formula; functional; remark; electron Schottky barrier [eV]
P63/mmc ruthenium(10-10)/Fm-3m potassium telluride (110); ML-r2SCAN+rVV10 with HSE06 band edges; this method failed a lab check; 0.43
Cmcm zirconium disilicide (010)/Pm-3m Sr3BiN(110); ML-r2SCAN+rVV10 with HSE06 band edges; this method failed a lab check; 0.71
Im-3m tungsten(111)/R-3m Ba3Nb2O8(0001); ML-r2SCAN+rVV10 with HSE06 band edges; this method failed a lab check; 1.01
Pm-3m HoHg(110)/P-4m2 AlInAs2(100) [zincblende (110)]; ML-r2SCAN+rVV10 with HSE06 band edges; "this method failed a lab check; 4f levels left out"; 0.43
I4/mmm WSi2(101) on Pnma BaSi2O5(100), fit 2; ML-r2SCAN+rVV10 with HSE06 band edges; this method failed a lab check; 4.60
P63/mmc Ta4AlC3(0001) on F-43m ZnSe(110); ML-r2SCAN+rVV10 with HSE06 band edges; this method failed a lab check; 0.13
P63/mmc strontium(0001)/I4/mmm barium orthostannate (001); ML-r2SCAN+rVV10 with HSE06 band edges; this method failed a lab check; 0.29
Pm-3m TmTl(110)/I222 Ag2BaSnS4(001); ML-r2SCAN+rVV10 with HSE06 band edges; "this method failed a lab check; 4f levels left out"; 0.57
Pm-3m yttrium hexaboride (110)/R-3c gallium oxide (0001); ML-r2SCAN+rVV10 with HSE06 band edges; this method failed a lab check; 0.56
Pm-3n Mo3Ge(100) on R-3m LaCuO2(01-12); ML-r2SCAN+rVV10 with HSE06 band edges; this method failed a lab check; 1.37
Im-3m sodium(100)/R-3m antimony telluride (0001); ML-r2SCAN+rVV10 with HSE06 band edges; this method failed a lab check; -0.42
Pm-3m Ni3Si(100) on C2/m Sb2AsS2(20-1); ML-r2SCAN+rVV10 with HSE06 band edges; this method failed a lab check; 0.33
P63/mmc Ta4AlC3(0001)/P-3m1 lanthanum oxysulfide (0001), coincidence cell 2; ML-r2SCAN+rVV10 with HSE06 band edges; this method failed a lab check; 0.74
Fm-3m Cu(111) on P-4m2 Ga2AsP(100) [zincblende (110)]; ML-r2SCAN+rVV10 with HSE06 band edges; this method failed a lab check; 0.97
P-421c Pd4Se(100)/P-3m1 calcium magnesium nitride (0001); ML-r2SCAN+rVV10 with HSE06 band edges; this method failed a lab check; 2.45
P63/mmc Nb2AlC(0001)/R-3c gallium oxide (01-12), coincidence cell 2; ML-r2SCAN+rVV10 with HSE06 band edges; this method failed a lab check; 0.56
Pm-3m PrHg(100)/Fd-3m carbon(100); ML-r2SCAN+rVV10 with HSE06 band edges; "this method failed a lab check; 4f levels left out"; 4.29
P21/m tantalum triselenide (001)/C2/c yttrium orthosilicate (20-1); ML-r2SCAN+rVV10 with HSE06 band edges; this method failed a lab check; 3.89
Fm-3m lanthanum dihydride (110)/I4/mcm silver tetrafluoroaurate (101); ML-r2SCAN+rVV10 with HSE06 band edges; this method failed a lab check; 0.77
I4/mmm TiAl3(001) on Fm-3m BaSe(100); ML-r2SCAN+rVV10 with HSE06 band edges; this method failed a lab check; 0.31
Fm-3m aluminum(100)/I41/a BaAu2O4(110); ML-r2SCAN+rVV10 with HSE06 band edges; this method failed a lab check; 0.98
Pa-3 palladium diantimonide (100)/P63/mmc gallium(II) sulfide (0001); ML-r2SCAN+rVV10 with HSE06 band edges; this method failed a lab check; 0.78
Pm-3m TmIn3(111)/P-3m1 lanthanum oxysulfide (0001), coincidence cell 3; ML-r2SCAN+rVV10 with HSE06 band edges; "this method failed a lab check; 4f levels left out"; 0.93
C2/m Ni3Sn4(20-1)/F-43m gallium antimonide (110); ML-r2SCAN+rVV10 with HSE06 band edges; this method failed a lab check; 0.55
P42/mnm MoO2(100) on P41212 TeO2(101); ML-r2SCAN+rVV10 with HSE06 band edges; this method failed a lab check; 2.26
Fm-3m copper(100)/P-4m2 InGaAs2(100) [zincblende (110)]; ML-r2SCAN+rVV10 with HSE06 band edges; this method failed a lab check; 0.02
Pm-3m VTc(100)/P-3m1 CaMg2Bi2(0001); ML-r2SCAN+rVV10 with HSE06 band edges; this method failed a lab check; 0.35
P6/mmm MgB2(10-11) on Fm-3m CdF2(110); ML-r2SCAN+rVV10 with HSE06 band edges; this method failed a lab check; 0.00
Cmce cobalt digermanide (110)/I-4m2 KGa3(112); ML-r2SCAN+rVV10 with HSE06 band edges; this method failed a lab check; 0.44
Fm-3m lanthanum dihydride (110)/P-4m2 InGaSb2(100) [zincblende (110)]; ML-r2SCAN+rVV10 with HSE06 band edges; this method failed a lab check; -0.16
Fm-3m silver(111)/C2/c lithium orthotantalate (001); ML-r2SCAN+rVV10 with HSE06 band edges; this method failed a lab check; 2.22
Fm-3m Rh(111) on Ia-3 In2O3(100); ML-r2SCAN+rVV10 with HSE06 band edges; this method failed a lab check; 0.10